Surrogate-model predictions

[surrogate r2SCAN+rVV10] Sb(0001) deposited on MoSi-terminated A15-type Mo3Si(001) (remark: this method has passed no lab check, and failed one on pairs that react): separation work = 1.52 J/m²
[surrogate r2SCAN+rVV10] LuS(100) (Fm-3m)/LaMg3(100) (Fm-3m) junction: ideal work of separation (W_sep) = 1.36 J/m²
[surrogate r2SCAN+rVV10] Co2Al9(001) (P2_1/c)/NbBO4(110) (I4_1/amd) junction (remark: this method failed a lab check: work of separation): ideal work of separation (W_sep) = 1.83 J/m²
[surrogate r2SCAN+rVV10] TiSi2(010) (Fddd)/TaGe2(10-11) (P6_222) junction: ideal work of separation (W_sep) = 3.06 J/m²
[surrogate r2SCAN+rVV10] R32 Ni3Se2(10-11) on Pm-3m CoGa(110): ideal work of separation (W_sep) = 1.86 J/m²
[surrogate r2SCAN+rVV10] Fe2B(001) (I4/mcm)/Nb5Te4(110) (I4/m) junction: ideal work of separation (W_sep) = 2 J/m²
[surrogate r2SCAN+rVV10] Pm(0001) (P6_3/mmc)/Li2AgSb(110) (F-43m) junction (remark: this method failed a lab check: work of separation): ideal work of separation (W_sep) = 1.73 J/m²
[surrogate r2SCAN+rVV10] P42/mnm MgF2(110) on Pnma BaCeO3(001): ideal work of separation (W_sep) = 1.49 J/m²
[surrogate r2SCAN+rVV10] Cu3TaTe4(110) (P-43m)/GaAs(110) (F-43m) junction: ideal work of separation (W_sep) = 0.72 J/m²
[surrogate r2SCAN+rVV10] LaCd(110) (Pm-3m)/CuInS2(110) (I-42d) junction (remark: this method failed a lab check: work of separation): ideal work of separation (W_sep) = 1.98 J/m²
[surrogate r2SCAN+rVV10] Pbcn W2C(010) on P63/mmc Ti2InN(0001): ideal work of separation (W_sep) = 5.3 J/m²
[surrogate r2SCAN+rVV10] I41/amd Mo2N(101) on Pna21 MgSiN2(100) (remark: this method failed a lab check: work of separation): ideal work of separation (W_sep) = 2.82 J/m²
[surrogate r2SCAN+rVV10] P4/mbm Mo3B2(110) on P63/mmc PtSn(10-10): ideal work of separation (W_sep) = 3 J/m²
[surrogate r2SCAN+rVV10] Rh(111) (Fm-3m)/ScBO3(10-11) (R-3c) junction (remark: this method failed a lab check: work of separation): ideal work of separation (W_sep) = 0.83 J/m²
[surrogate r2SCAN+rVV10] P63/mmc Ti3Al(0001) on Cmcm CsCuO(110) (remark: this method failed a lab check: work of separation): ideal work of separation (W_sep) = 0.7 J/m²
[surrogate r2SCAN+rVV10] BaMg2Sb2(10-11) (P-3m1)/NaH(100) (Fm-3m) junction: ideal work of separation (W_sep) = 0.39 J/m²
[surrogate r2SCAN+rVV10] AlB2(10-11) (P6/mmm)/CoGa3(001) (P4_2/mnm) junction: ideal work of separation (W_sep) = 2.87 J/m²
[surrogate r2SCAN+rVV10] Cr(110) deposited on scheelite-type BaWO4(101) (remark: this method failed a lab check: a work of adhesion's change between two substrates): separation work = 0.7 J/m²
[surrogate r2SCAN+rVV10] GaP(111)B (F-43m)/Bi2GeTe4(0001) (R-3m) junction: ideal work of separation (W_sep) = 0.42 J/m²
[surrogate r2SCAN+rVV10] Tm(10-11) (P6_3/mmc)/TaAs(103) (I4_1md) junction: ideal work of separation (W_sep) = 3.07 J/m²
[surrogate r2SCAN+rVV10] CoPt(001) (P4/mmm)/IrP3(100) (Im-3) junction (remark: this method failed a lab check: work of separation): ideal work of separation (W_sep) = 4.2 J/m²
[surrogate r2SCAN+rVV10] La2BiO2(103) (I4/mmm)/PrMg(110) (Pm-3m) junction: ideal work of separation (W_sep) = 1.43 J/m²
[surrogate r2SCAN+rVV10] SrPd2(110) (Fd-3m)/Pd7Se2(001) (P2_1/c) junction: ideal work of separation (W_sep) = 2.57 J/m²
[surrogate r2SCAN+rVV10] BaPdS2(110) (Cmcm)/BaSnO3(110) (Pm-3m) junction: ideal work of separation (W_sep) = 0.76 J/m²
[surrogate r2SCAN+rVV10] P63/mcm Nb5N6(10-10) on Pna21 ZnGeN2(010) (remark: this method failed a lab check: work of separation): ideal work of separation (W_sep) = 3.17 J/m²
[surrogate r2SCAN+rVV10] YB6(110) (Pm-3m)/BaTiO3(100) (P4mm) junction (remark: this method failed a lab check: work of separation): ideal work of separation (W_sep) = 2.18 J/m²
[surrogate r2SCAN+rVV10] ZnF2(101) (P4_2/mnm)/MgO2H2(0001) (P-3m1) junction: ideal work of separation (W_sep) = 0.44 J/m²
[surrogate r2SCAN+rVV10] P-3m1 Ti2O(01-11) on Pmc21 AlGaN2(100) [wurtzite (11-20)] (remark: this method failed a lab check: work of separation): ideal work of separation (W_sep) = 2.55 J/m²
[surrogate r2SCAN+rVV10] Sb2Te(0001) (P-3m1)/Zn(0001) (P6_3/mmc) junction: ideal work of separation (W_sep) = 0.57 J/m²
[surrogate r2SCAN+rVV10] Ti(0001) on YSi(111) (CrB structure) (remark: this method has passed no lab check, and failed one on pairs that react): separation work = 2.86 J/m²
[surrogate r2SCAN+rVV10] Ni(111) deposited on BaO-terminated cubic perovskite-type BaSnO3(001) (remark: this method failed a lab check: a work of adhesion's change between two substrates): separation work = 0.84 J/m²
[surrogate r2SCAN+rVV10] Sr(001) deposited on Al2O3(100) (β-gallia type) (remark: this method failed a lab check: a work of adhesion's change between two substrates): separation work = 0.42 J/m²